Estimates for ideal, clean interfaces

Compound & Method & Remark & Work of separation [J m-2] \\
\hline
Pm-3m TbHg(100)/Pnma ThS2(011) stack & ML-estimated r2SCAN+rVV10 & this method failed a lab check: work of separation & 2.14 \\
P-3m1 PtSe2(0001)/P3121 Se(10-10) stack & ML-estimated r2SCAN+rVV10 & this method failed a lab check: work of separation & 0.29 \\
P63/mmc Ti2InN(0001) on P4/nmm BiOCl(001) & ML-estimated r2SCAN+rVV10 & this method failed a lab check: work of separation & 1.88 \\
Fm-3m RbBr(110)/Pm-3m Rb3AuO(110) stack & ML-estimated r2SCAN+rVV10 & - & 0.24 \\
C2/m Pt3Si(110)/Cmc21 Si2N2O(100) stack & ML-estimated r2SCAN+rVV10 & this method failed a lab check: work of separation & 2.58 \\
Fm-3m Ag(111)/R-3m Ti5Al2C3(0001) stack & ML-estimated r2SCAN+rVV10 & - & 3.24 \\
Pm-3m Ti3AlC(110)/P21/c As2Se3(010) stack & ML-estimated r2SCAN+rVV10 & this method failed a lab check: work of separation & 3.39 \\
P63/mmc Tc(10-10)/I4/mcm Fe2B(101) stack & ML-estimated r2SCAN+rVV10 & - & 4.42 \\
P4/nmm ZrSiS(001)/Pm-3m FeRh(100) stack & ML-estimated r2SCAN+rVV10 & - & 2.1 \\
Pnma Sb2S3(100)/Pbca ZnAs(010) stack & ML-estimated r2SCAN+rVV10 & - & 0.31 \\
I4/mmm La2BiO2(103)/Fd-3m Ge(110) stack & ML-estimated r2SCAN+rVV10 & this method failed a lab check: work of separation & 1.23 \\
Fm-3m Ir(100)/Pm-3m LaZn(111) stack & ML-estimated r2SCAN+rVV10 & - & 4.25 \\
F-43m GaSb(100)/Pnnm FeSe2(010) stack & ML-estimated r2SCAN+rVV10 & - & 0.65 \\
Cmcm SnSe(111) on Pnnm InS(010) & ML-estimated r2SCAN+rVV10 & - & 0.96 \\
P42/mnm MoO2(100)/I4/mmm TiH2(101) stack & ML-estimated r2SCAN+rVV10 & - & 2.48 \\
Fm-3m Li3Sb(110)/F-43m ZnS(110) stack & ML-estimated r2SCAN+rVV10 & - & 0.77 \\
Pnma LaYO3(110)/P63/mmc Al5C3N(0001) stack & ML-estimated r2SCAN+rVV10 & - & 1.31 \\
Im-3m W(111) on P6/mmm LaCu2(0001) & ML-estimated r2SCAN+rVV10 & - & 4.76 \\
P6/mmm TaB2(10-11) on R-3m CaCN2(01-12) & ML-estimated r2SCAN+rVV10 & this method failed a lab check: work of separation & 0.71 \\
Pnnm CuSe2(101)/Pnma TiSi(001) stack & ML-estimated r2SCAN+rVV10 & - & 1.87 \\
P42/mmc PtS(101)/Fm-3m BaO(100) stack & ML-estimated r2SCAN+rVV10 & - & 0.51 \\
Fm-3m Cu(110)/R-3 ScCl3(0001) stack & ML-estimated r2SCAN+rVV10 & this method failed a lab check: work of separation & 0.38 \\
P63/mmc Hf3Al3C5(0001) on R-3m SrCN2(01-12) & ML-estimated r2SCAN+rVV10 & this method failed a lab check: work of separation & 1.33 \\
Mg(0001) coating on VC(110) & ML-estimated r2SCAN+rVV10 & this method has passed no lab check, and failed one on pairs that react & 3.2 \\
Fm-3m VN(100)/F-43m InAs(100) stack & ML-estimated r2SCAN+rVV10 & this method failed a lab check: work of separation & 0.76 \\
Ibam Ti6Ge5(010)/Cmcm SnSe(010) stack & ML-estimated r2SCAN+rVV10 & this method failed a lab check: work of separation & 1.09 \\
Fm-3m YP(100)/I4/mmm Ba2ZnN2(001) stack & ML-estimated r2SCAN+rVV10 & this method failed a lab check: work of separation & 1.65 \\
P-3m1 Sc2C(01-11) on Cmce BaB2Se6(001) & ML-estimated r2SCAN+rVV10 & this method failed a lab check: work of separation & 2.19 \\
P-6m2 TaN(10-11)/Pm-3m YbIn(110) stack & ML-estimated r2SCAN+rVV10 & - & 2.85 \\
Fm-3m HfC(100) on Pnma Ca2Ge(001) & ML-estimated r2SCAN+rVV10 & this method failed a lab check: work of separation & 1.26 \\
I4/m Nb5Se4(100)/I41/a HfGeO4(001) stack & ML-estimated r2SCAN+rVV10 & this method failed a lab check: work of separation & 0.65 \\
P63/mmc Nb2GaC(0001)/Pbam Ru5Si3(110) stack & ML-estimated r2SCAN+rVV10 & - & 5.34 \\